* Hg8Cd3NTe12 (P1): ML-r2SCAN+rVV10 predicted E_g 0.00 eV
* LuTi3Be4Ge4 (P-6m2): ML-DFT (r2SCAN) room-temperature resistivity 20.7 μΩ cm